compound & symmetry & functional & hole effective mass [mₑ] \\
\hline
TlLuF6 & R-3 & ML-r²SCAN+U & 5.4 \\